Predictions of a model fitted to DFT for real and hypothetical materials:

ML-r²SCAN+rVV10 gives a single Ag ↔ In site swap in AgInTeS (space group Cc) (charge: 0) a ΔE for site exchange of a nearby atom pair of 1.1 eV.

ML-DFT-HSE06 predicts that Zr5ZnCuIrO7 (space group Cm) has an estimated bandgap of 0.2 eV.

ML-DFT-r2SCAN predicts that Ca2Mg6SnP6 (space group R-3) has a bulk modulus B0 of 60 GPa.

ML-DFT-r2SCAN predicts that Na4In2Cr3HfTi2Se16(1 0 0) (space group C2) has a hydrogen adsorption energy calculated with the r²SCAN functional of -0.1 eV.

ML-r²SCAN+rVV10 with HSE06 band edges gives the SnO2(110)/Pd(111) interface a Schottky barrier height for electrons of 0.2 eV.

ML-DFT-r2SCAN predicts that Sc5Al3B(10-10) (space group P6_3/mcm) has a work function Φ of 4.3 eV.

ML-r²SCAN+rVV10 predicts that Ba2CaPbSe4 (space group P2/m) has an electron effective mass m* of 0.4 m_e.

ML-DFT-r2SCAN predicts that crystalline TaZr on amorphous HfO2 (remark: a learned potential made the glass; this method failed a lab check) has an eWF of 3.6 eV.